Calculated results with some random noise added

approximate HSE06 gives the (C_Si + C_Si) complex in 4H-CSi a pairing energy for Fermi level at the conduction band minimum (positive means attraction) of -0.35 eV.

approximate HSE06 gives the (Cl_O + Cl_O) complex in ZnO (zinc oxide) a pairing energy for Fermi level at the conduction band minimum (positive means attraction) of -0.45 eV.

approximate HSE06 gives B on Si's site next to Ge on Si's site in diamond cubic Si (Fd-3m) a pairing energy for neutral pair from neutral constituents (positive means attraction) of 0.02 eV.

approximate HSE06 predicts that the (P_Si + V_Zr) complex in O4SiZr (No. 141) (remark: the host may rearrange around P_Si–v_Zr(+2); a lower state of P_Si–v_Zr(+2) may be missing; P_Si–v_Zr can rearrange into a lower defect; the host may rearrange around v_Zr(+1); a lower state of v_Zr(+1) may be missing) has a pairing energy for Fermi level at the valence band maximum (positive means attraction) of 0.53 eV.

approximate HSE06 gives the (As_Si + C_O) complex in quartz (O2Si) (No. 154) (remark: As_Si–C_O can rearrange into a lower defect) a pairing energy for As_Si^{-1} + C_O^{0} → (As_Si–C_O)^{-1} (positive means attraction) of 2.39 eV.

approximate HSE06 gives the (S_O + F_i) complex in monoclinic HfO2 (remark: S_O–F_i can rearrange into a lower defect; F_i can rearrange into a lower defect) a pairing energy for S_O^{+2} + F_i^{-1} → (S_O–F_i)^{+1} (positive means attraction) of 1.78 eV.

approximate HSE06 gives the (Mg_Hf + Si_Hf) complex in ordered Hf0.5Zr0.5O2 (No. 7) (chemically ordered alloy) a pairing energy for Mg_Hf^{-2} + Si_Hf^{0} → (Mg_Hf–Si_Hf)^{-2} (positive means attraction) of 0.63 eV.

approximate HSE06 gives the (Si_Ga + V_N) complex in GaN (gallium nitride) a pairing energy for Si_Ga^{+1} + V_N^{+1} → (Si_Ga–V_N)^{+2} (positive means attraction) of -1.35 eV.

approximate HSE06 gives the (O_N + S_N) complex in AlN (aluminum nitride) a pairing energy for O_N^{+1} + S_N^{+1} → (O_N–S_N)^{+2} (positive means attraction) of -0.62 eV.

approximate HSE06 gives N on S's site next to Ti on Mo's site in 2H-MoS2 (P63/mmc) a pairing energy for N_S^{0} + Ti_Mo^{-1} → (N_S–Ti_Mo)^{-1} (positive means attraction) of 0.29 eV.

approximate HSE06 gives the (C_O + La_Zr) complex in monoclinic O2Zr (No. 14) a pairing energy for C_O^{+1} + La_Zr^{-1} → (C_O–La_Zr)^{0} (positive means attraction) of 1.01 eV.